Predictions of a model fitted to DFT for materials that may not exist

Q: What does ML-r2SCAN+rVV10 give for bilayer In2Se5 (remark: this method failed a lab check)?
A: The work of adhesion is 0.317 J/m^2.

Q: What does ML-r2SCAN+rVV10 with HSE06 band edges give for a Fm3̄m cadmium oxide (100)/P1̄ Nb₂Se₉(010) stack?
A: The VBO (CdO relative to Nb₂Se₉) is -0.73 eV.

Q: What does ML-r2SCAN with HSE06 band edges give for hydrogen on the bromine site in C₄₀H₁₆Br₂N₈O₂ (No. 5) (remark: further charges may be stable)?
A: The charge-state transition level (+/0) referenced to the VBM is 0.44 eV.

Task: estimate the ML-r2SCAN meta-GGA result for a V₂Ga₅/AlGaN₂(101̄0) stack.
Answer: energy per unit interface area 1.78 J/m^2